ML estimates for materials that may not exist (not first-principles results):

crystal  symmetry  system  functional  remark  energy of defect formation with the Fermi level at the gap centre [eV]
monoclinic Ag<sub>4</sub>P<sub>2</sub>S<sub>7</sub>  C2/c, no. 15  N-for-S substitution (N<sub>S</sub>), at the chemical potential limit most favorable to the defect  ML-r2SCAN with HSE06 band edges  further charges may be stable  1.2